ML-r2SCAN predicts that the (0001) GaInTi₄HfN₃ surface [R3m] has a surface energy σ of 1.76 J/m2.
ML-r2SCAN gives MoNb₁₄Ta [P4/mmm] a plasma frequency of 7.51 eV.
ML-r2SCAN on a learned potential's paths predicts that diffusion of interstitial Zr in Zr₄Ti₂Y [P4/m] (path: the easiest) has a migration energy barrier of 0.30 eV.
ML-r2SCAN predicts that a neutral Rh vacancy in Rh2FeSi [I4/mmm] (Rh-rich) has a formation energy of 1.28 eV.
ML-r2SCAN predicts that Pt3ZrO8 [P1] has a low-frequency dielectric constant of 14.4.
ML-r2SCAN+rVV10 predicts that Ga(010) on C-ended MoC(0001) (tungsten carbide structure) (remark: this method failed a lab check) has a work of separation of 3.94 J/m2.
ML-r2SCAN gives PtMoNi6 [Pmm2] a B_0 of 244 GPa.
ML-DD-RSH-CAM predicts that Te substituting for Se (Te_Se) in BaSe₂ [C2/c] (remark: further charges may be stable) has a (0/-1) acceptor level above the valence band of 1.94 eV.
ML-r2SCAN predicts that Be₄MgS₅ [P3m1] has an electron effective mass of 0.56 mₑ.
ML-r2SCAN with HSE06 band edges predicts that ScCo on AlN(10-10) (remark: this method failed a lab check) has an electron barrier height of 2.38 eV.
ML-r2SCAN gives Hg₄SiS₆ [Cc] an ε_∞ (r2SCAN) of 7.65.
ML-r2SCAN+rVV10 with HSE06 band edges gives a Ca monovacancy (V_Ca) in Bi₂Mg₂Ca [P3̄m1] (in the growth environment that most promotes this defect) (remark: further charges may be stable) a midgap formation energy of 0.16 eV.
ML-r2SCAN+rVV10 with HSE06 band edges gives the HfS₂(0001)/BAsO₄(100) interface a band offset VBM(HfS₂) − VBM(BAsO₄) of 4.72 eV.
ML-r2SCAN gives CaZnSi2 [P4/mmm] a predicted band gap of 0.00 eV.
ML-r2SCAN+rVV10 gives Ba2AsCl [R-3m] an effective mass (holes) of 4.2 mₑ.
ML-r2SCAN+rVV10 predicts that W(IO₃)₂·4H₂O [P2₁/c] has a predicted band gap of 3.69 eV.
ML-r2SCAN+rVV10 gives amorphous Te₁₉.₈Sn₆.₃Bi₆.₃Ga₂.₄O₆₅.₂ (remark: a learned potential made the glass) a modulus of elasticity in tension of 51.6 GPa.
ML-r2SCAN+rVV10, quasi-harmonic to first order predicts that GaNaS₂ [I4̄2d] has a mean linear thermal expansion coefficient at 300 K from r2SCAN of 12.6 ppm/K.
ML-r2SCAN gives Co₁₀Sc₃Hf₃P₈ [P31m] a predicted band gap of 0.00 eV.
ML-r2SCAN+rVV10 predicts that amorphous Ge39H57Ir4 at 2.215 g/cm³ (remark: a learned potential made the glass) has a formation energy per atom of 0.23 eV atom⁻¹.
ML-r2SCAN predicts that amorphous Y46Si28Al26 oxide (remark: a learned potential made the glass) has a predicted bandgap energy with band tails included of 4.49 eV.
ML-r2SCAN predicts that a neutral Pt monovacancy (V_Pt) in Pd₃Pt₂ [Cmcm] (Pt-rich growth conditions) has a formation energy of 0.93 eV.
ML-r2SCAN gives HgSiSb2 [I-42d] a B_0 of 51.7 GPa.
ML-r2SCAN predicts that amorphous zirconium-magnesium-germanium (69 at.% Zr, 11 at.% Mg and 20 at.% Ge) (remark: a learned potential made the glass; the modulus is about 15% above a fully relaxed glass's) has a modulus of elasticity in tension of 91 GPa.